Bi2FeTa3O12 (Pc), neutral Bi vacancy, Bi-rich by ML-DFT-r2SCAN -> E_form 6.30 eV